Compound; Method; Remark; Estimated band gap energy by the Tauc method [eV]
amorphous In29Ge7Sn5Se59; ML-r2SCAN with HSE06's shift; "a learned potential made the glass; this method failed a lab check"; 1.2